Within ML-DFT-r2SCAN, La5Si2Te (I4/mcm) is found to have an E_coh (SOC) of 4.72 eV/atom.

Within ML-DFT-r2SCAN, RhPd2In3Zn3 (Cmmm) is found to have an E_coh (SOC) of 3.10 eV/atom.

Pt2RhSb6 (P-31m) was studied in ML-DFT-r2SCAN, where its E_coh (SOC) equals 3.84 eV/atom.

Pd7MnAs2Ge2 (I4/mmm) was studied in ML-DFT-r2SCAN, where its E_coh (SOC) equals 4.12 eV/atom.

HgCsBr3 (P-1) was studied in ML-r²SCAN+rVV10, where its E_coh (SOC) equals 2.26 eV/atom.

Within ML-DFT-r2SCAN, GaNi2Sc2 (C2/c) is found to have an E_coh (SOC) of 4.59 eV/atom.

Zn3NiBa (P4/nmm) was studied in ML-DFT-r2SCAN, where its E_coh (SOC) equals 2.38 eV/atom.

Pb3Tl2I8 (C2/m) was studied in ML-r²SCAN+rVV10, where its E_coh (SOC) equals 2.08 eV/atom.

Within ML-DFT-r2SCAN, TiAl3-type Ga3Nb is found to have an E_coh (SOC) of 4.01 eV/atom.

Pt2AuSn4 (R-3m) was studied in ML-DFT-r2SCAN, where its E_coh (SOC) equals 4.09 eV/atom.

Within ML-DFT-r2SCAN, Be2PbK2F8 (R-3m) is found to have an E_coh (SOC) of 4.56 eV/atom.

Ti4TaBi2 (I4/mcm) was studied in ML-DFT-r2SCAN, where its E_coh (SOC) equals 4.42 eV/atom.

Within ML-DFT-r2SCAN, Gd2CuO7S (P1) is found to have an E_coh (SOC) of 5.69 eV/atom.

Ir5Ni3Co13Cr2 (P31m) was studied in ML-DFT-r2SCAN, where its E_coh (SOC) equals 4.88 eV/atom.

Within ML-DFT-r2SCAN, CaRh4B12 (Im-3) is found to have an E_coh (SOC) of 6.04 eV/atom.

Within ML-DFT-r2SCAN, Bi2Co5Sr (Immm) is found to have an E_coh (SOC) of 3.44 eV/atom.